The numbers that follow are not calculations or measurements: all are machine-learned estimates of what the specified method would give. Some random noise has been added.

The value we adopt for the ML-predicted HSE06 hybrid DFT neutral-interstitial binding energy of a single SbV defect in diamond-cubic Ge (Fd-3m) with sulfur at an interstitial site attached is 2.44 eV.
Modelling a dopant-vacancy complex of composition GeSb3V in Si with ML-predicted HSE06 hybrid DFT, one finds that the full dissociation energy (cost of separating the cluster into a vacancy and individual dopants, all neutral) is about 5.3 eV.
For reference, the ML-predicted HSE06 hybrid DFT sequential binding energy (energy with which the preformed neutral cluster holds one further neutral interstitial) for a vacancy with one C on neighbouring lattice sites in diamond-cubic Ge (Fd-3m, cubic) with interstitial hafnium attached is 5.19 eV.
Here the vacancy-dopant cluster binding energy (amount by which the neutral cluster lies below all its isolated neutral parts) for a single AsTe3V defect in diamond cubic elemental silicon (No. 227) is given by ML-predicted HSE06 hybrid DFT as 10.06 eV.
Using ML-predicted HSE06 hybrid DFT, we find that the binding energy (positive if they attract) (between neutral defects) for Cr on Si's site next to Ni on Si's site in zinc-blende SiGe (F-43m, an ordered alloy) is about 0.4 eV.
The ML-predicted HSE06 hybrid DFT prediction for the binding energy (positive if they attract) (between neutral defects) of Ag on Ge's site next to Re on Si's site in zinc-blende SiGe (F-43m, an ordered alloy) is 1.06 eV.
We consider a complex of one vacancy and two Ge on adjoining lattice sites in Si-I with an interstitial chromium atom attached, for which the ML-predicted HSE06 hybrid DFT interstitial detachment energy (cost of moving the added interstitial far from the cluster, all species neutral) is 3.0 eV.
ML-predicted HSE06 hybrid DFT predicts the pairing energy (energy released on pairing) for neutral defects for a Sc–Fe defect pair (Sc_Ge–Fe_Ge) in zinc-blende Si₀.₅Ge₀.₅ (F4̄3m, No. 216, an ordered alloy) to be 0.75 eV.
The ML-predicted HSE06 hybrid DFT prediction for the interstitial detachment energy (cost of moving the added interstitial far from the cluster, all species neutral) of lithium at an interstitial site trapped by a vacancy whose nearest neighbours include three Te in Si is about 1.3 eV.
For the binding energy of the complex (neutral pair from neutral constituents, > 0 is attractive) of the Mn-F pair (MnSi–FSi) in diamond cubic silicon (Fd-3m), ML-predicted HSE06 hybrid DFT yields about 1.9 eV.
Applied to the Nb-H pair (Nb_{i}–H_{Ge}) in α-Ge, ML-predicted HSE06 hybrid DFT gives the association energy (isolated defects minus complex) for neutral pair from neutral constituents as 2.31 eV.
Our ML-predicted HSE06 hybrid DFT estimate of the trap binding energy (last interstitial only, all species neutral, positive if trapped) for gold at an interstitial site bound to the dopant-decorated vacancy Mg4V in Si is 4.2 eV.
For a vacant site bordered by two Al in substitutional positions in Ge after capturing interstitial vanadium (remark: all defects neutral), the stepwise interstitial binding energy expected from ML-predicted HSE06 hybrid DFT is 2.56 eV.
The short answer is that the ML-predicted HSE06 hybrid DFT binding energy (positive if they attract) (between neutral defects) for the Ba_Si–Cd_Si pair in zinc-blende Si0.5Ge0.5 (F-43m, ordered alloy) is 1.0 eV.
Property: stepwise interstitial binding energy; system: an interstitial zirconium atom added to a monovacancy with two Bi substituted in its first shell in diamond cubic Si (Fd-3m) (remark: all defects neutral); ML-predicted HSE06 hybrid DFT value: 2.17 eV.
In the ML-predicted HSE06 hybrid DFT description of a complex of a Cu interstitial and a W interstitial in zincblende Si0.5Ge0.5 (ordered alloy phase), the binding energy (positive if they attract) (between neutral defects) is 0.4 eV.
The ML-predicted HSE06 hybrid DFT result for the interstitial binding energy (relative to the existing neutral cluster and a distant neutral interstitial, positive if bound) of α-germanium containing one fluorine atom in an interstitial position attached to the vacancy-dopant cluster Be2V is 3.4 eV.
